Neural-network predictions

Calculations on Sc0.57Pb0.43O0.51N0.51 glass with ML-r2SCAN (remark: a learned potential made the glass) yield a static dielectric constant of 25.
Calculations on the triclinic HfZrO4 (001) [baddeleyite (001)]/orthorhombic Pb3O4 (100) heterointerface with ML-r2SCAN+rVV10 with HSE06 band edges yield a VBM of HfZrO4 relative to Pb3O4 of -1.1 eV.